Neural-network predictions for possibly hypothetical materials.

ML-r2SCAN gives LiMg2LaSe4 (#10) an average electron effective mass of 0.52 m0.

ML-r2SCAN+rVV10 gives RbCuBr4F11 (Pm) an average electron effective mass of 10.3 m0.

ML-r2SCAN+U gives PbCuGe2O6 (#14) an average electron effective mass of 19.9 m0.

ML-r2SCAN+rVV10 gives Fr2ScBr5 (#123) an average electron effective mass of 3.4 m0.

ML-r2SCAN gives Sr2Lu2O5 (#55) an average electron effective mass of 0.55 m0.

ML-r2SCAN predicts that BaSi7P10 (#8) has an average electron effective mass of 0.44 m0.

ML-r2SCAN+rVV10 predicts that Na2LiSrBr5 (#36) has an average electron effective mass of 0.39 m0.

ML-r2SCAN gives Ra2NbO3N (#71) an average electron effective mass of 0.36 m0.